# Output of a DFT surrogate for possibly hypothetical materials

ML-r2SCAN+rVV10 with HSE06 band edges predicts that Pm-3m potassium magnesium fluoride (110) covered by Fm-3m sodium telluride (110) has a CBO (Na₂Te relative to KMgF₃) of -1.83 eV.

ML-r2SCAN+rVV10 with HSE06 band edges predicts that R-3m MgAl₂Se₄(0001) covered by Immm CsS(011) has a CBO (CsS relative to MgAl₂Se₄) of 2.07 eV.